Estimates, from a fitted model

Table. ML-estimated energy gap [electronvolts].
NdS<sub>3</sub>: 2.10
AgCu<sub>2</sub>Sb<sub>0.92</sub>Bi<sub>0.08</sub>Se<sub>4</sub>: 0.46
Cu<sub>2</sub>Ag<sub>3</sub>PtO<sub>6</sub> (C2/m, #12): 1.06
CsSeI3: 1.38
Cs<sub>2</sub>Se: 3.26
Zn0.88Ca0.12O: 3.38
NaAl<sub>0.3</sub>LaGa<sub>3.7</sub>Se<sub>8</sub>: 2.58
Sr<sub>2</sub>AgIO<sub>6</sub>: 2.56
Ba<sub>7</sub>(SnTe<sub>3</sub>)<sub>5</sub>: 0.98
Sr<sub>4.25</sub>Ba<sub>0.75</sub>P<sub>3</sub>H: 1.44
NaSnAsO<sub>4</sub>: 3.81
Al1.96CdIn0.04Hg4Te8: 1.04
Gd(TmO<sub>2</sub>)<sub>3</sub>: 5.41
K<sub>3</sub>DyAs<sub>2</sub>S<sub>8</sub>: 2.23
RbTmZnSe<sub>3</sub>: 2.53
Tl1.2Bi0.8Pb2Se5: 0.47